cubic SrTiO3(110) with a B32 LiGa(110) overlayer | ML-r2SCAN+rVV10 with HSE06 band edges (remark: this method failed a lab check) | electron barrier 0.1 eV
melt-quenched amorphous (PbO)0.5(ZnO)0.47(SiO2)0.03 | ML-r²SCAN (remark: a learned potential made the glass) | static dielectric constant 17
orthorhombic Mg5Pt2 (Ibam), pair of Pt_Mg and Mg_Pt antisite defects, charge: 0 | ML-r²SCAN | energy to exchange two nearby atoms 1.9 eV
orthorhombic Hf3Zr6Si8Sn12Ge4 (Immm) | ML-r²SCAN | predicted band gap 0.0 eV
triclinic CsCa3V4BO15 (P-1) | ML-r2SCAN0 | static dielectric constant 8
monoclinic Hf2B3PO11 (C2/c), P_i, in the growth that favours it most | ML-r2SCAN with HSE06 band edges (remark: further charges may be stable) | formation energy with Fermi level in mid gap 5.8 eV
monoclinic ordered Sc0.125In0.875N (Cm) | ML-r²SCAN | mean linear thermal expansion at 300 K 4 ppm/K
orthorhombic Cu2RuO3 (Pnna) | ML-r²SCAN (remark: without LO-TO splitting) | highest zone-center phonon 691 cm-1
rhombohedral La2IrS (R-3m), (01-18)-oriented surface | ML-r2SCAN+rVV10 | surface energy 0.9 J/m2
Y3Sc3Ni4Sb6Rh2 (C2/c) | ML-r²SCAN | plasma frequency 1.6 eV
orthorhombic PdMnO3 (Pmm2) | ML-r2SCAN+U | bulk modulus 181 GPa
melt-quenched amorphous (In2O3)0.36(Ga2O3)0.24(ZnO)0.4 | ML-r²SCAN (remark: a learned potential made the glass) | static dielectric constant 14